Crystal & Space group & Functional & F_vib(50 K) [meV per atom] \\
\hline
K2NiCl4 & I4/mmm & ML-r²SCAN+U+rVV10 & 26 \\
Fe5Tc3Ge2O15 & P-1 & ML-r²SCAN+U & 68 \\
MoSeO & P63mc & ML-r²SCAN+rVV10 & 56 \\
Ba2RuC18H18Cl6 & P-1 & ML-r²SCAN+rVV10 & 188 \\